1. a-Ta0.55W0.37Ti0.08O2.645: ML-r2SCAN+rVV10 (remark: a learned potential made the glass) Young's modulus 62 GPa
2. amorphous Si82B10Ta8 oxide: ML-r2SCAN+rVV10 (remark: a learned potential made the glass) Young's modulus 60 GPa
3. amorphous Ti46Zr27Si27 oxide: ML-r2SCAN+rVV10 (remark: a learned potential made the glass) Young's modulus 103 GPa
4. a-Zr0.5Nb0.5O2.25: ML-r2SCAN+rVV10 (remark: a learned potential made the glass) Young's modulus 103 GPa